Nb$_{6}$V$_{3}$O$_{11}$ (C2) was studied in ML-r²SCAN+U, where its high-frequency dielectric constant equals 10.

ScGaN$_{2}$ (I-42d) was studied in ML-r2SCAN, where its r2SCAN high-frequency relative permittivity equals 6.1.

SbSeF (P3m1) was studied in ML-r2SCAN, where its r2SCAN high-frequency relative permittivity equals 8.

Within ML-HSE06, Ba$_{8}$Dy$_{4}$Ge$_{2}$Sb$_{2}$O$_{15}$ (P-42$_{1}$m) is found to have a high-frequency dielectric constant of 5.0.

Mg$_{2}$Ti$_{5}$Si$_{3}$O$_{18}$ (P-6) was studied in ML-r2SCAN, where its high-frequency dielectric constant equals 4.2.

Within ML-r2SCAN, Cs$_{2}$PtSb$_{2}$ (Cmcm) is found to have a high-frequency dielectric constant of 8.

Within ML-r²SCAN and r²SCAN+rVV10, Ba$_{6}$Te$_{5}$Se (C2/m) is found to have a high-frequency dielectric constant of 5.3.

CaBaSi2O6 (C2/c) was studied in ML-HSE06, where its high-frequency dielectric constant equals 2.7.